Approximate values: calculated results with some random noise added.

For Pb_Ge or Pb_Si at the Si0.5Ge0.5/Ge(001) heterointerface (1.55×10¹⁴/cm²) (remark: the alloy is an ordered stand-in), the segregation energy (from the interior of Ge) at the approximate r²SCAN level of theory is 0.05 eV.
For Te in place of Ge or Si at the interface of Ge on Si0.25Ge0.75(001) (1.59×10¹⁴ per cm²) (remark: the alloy is an ordered stand-in), approximate r²SCAN gives the segregation energy (from the interior of Ge) as about -0.05 eV.
Within approximate r²SCAN, the segregation energy (from the interior of Ge) for boron substituted for germanium or silicon at the interface of Ge grown on Si(001) (1.69×10¹⁴/cm²) comes to about 0.06 eV.
Checked the approximate r²SCAN segregation energy (from the interior of Si0.75Ge0.25) for bismuth occupying Ge or Si lattice sites at the interface of Si0.75Ge0.25 on (110)-oriented silicon (1.19×10¹⁴/cm²) (remark: the alloy is an ordered stand-in) and got about -0.1 eV.
We report the approximate HSE segregation energy (from the interior of AlN) for an interstitial copper atom at the interface of AlN grown on (0001)-oriented GaN (2.85×10¹⁴/cm²) as about -0.6 eV.
Evaluating the segregation energy (from the interior of Ge) for interstitial O at the Ge/Si0.25Ge0.75(001) interface (1.59×10¹⁴/cm²) (remark: the alloy is an ordered stand-in) with approximate HSE gives -1.82 eV.
In approximate r²SCAN, the segregation energy (from the interior of AlAs) associated with Bi in place of As at the interface of AlAs on GaAs(001) (0.78×10¹⁴ per cm²) is -0.38 eV.
In approximate r²SCAN, the segregation energy (from the interior of Al0.25Ga0.75N) associated with the Ge-on-Al or Ge-on-Ga substitutional defect at the interface of Al0.25Ga0.75N on (0001) GaN (0.95×10¹⁴/cm²) is about -0.03 eV.
The approximate HSE result for the segregation energy (from the interior of InP) of the Ge-on-Al or Ge-on-In substitutional defect at the interface of In0.5Al0.5As on (001) InP (1.43×10¹⁴/cm²) is about -0.16 eV.
Method: approximate HSE; property: segregation energy (from the interior of Si0.25Ge0.75); structure: P substituting for Ge or Si at the interface of Ge grown on Si0.25Ge0.75(001) (1.59×10¹⁴/cm²) (remark: the alloy is an ordered stand-in); value: 0.0 eV.
Using approximate r²SCAN, we find that the segregation energy (from the interior of Si0.5Ge0.5) for interfacial H_i in Si0.5Ge0.5/Si(110) (1.19×10¹⁴/cm²) (remark: the alloy is an ordered stand-in) is about -0.1 eV.
With exchange and correlation described by approximate r²SCAN, the segregation energy (from the interior of Al0.25Ga0.75As) for the Zn-on-Al or Zn-on-Ga substitutional defect at the interface of Al0.25Ga0.75As on (001) GaAs (0.78×10¹⁴/cm²) is about -0.08 eV.
In the case of Mg in place of Si at the interface of GaP on Si(001) (1.69×10¹⁴ per cm²), the segregation energy (from the interior of Si) from approximate r²SCAN is about -1.3 eV.
Within the approximate HSE approximation, the segregation energy (from the interior of In0.5Ga0.5P) for Sb in place of P at the interface of In0.5Al0.5P on In0.5Ga0.5P(001) (1.55×10¹⁴ per cm²) takes the value -0.10 eV.
